Estimated by a model fitted to DFT

Within ML-predicted HSE06, the Ag_Si-N_C pair in 4H-SiC is found to have an association energy for Ag_Si(0) + N_C(+1) → Ag_Si–N_C(+1) of 0.92 eV. Within ML-HSE06, a complex of Ga replacing an As atom and Mg substituting for Ga in zinc-blende GaAs is found to have a charge-conserving binding energy for Ga_As(+1) + Mg_Ga(-1) + h⁺ → Ga_As–Mg_Ga(+1) of 0.84 eV.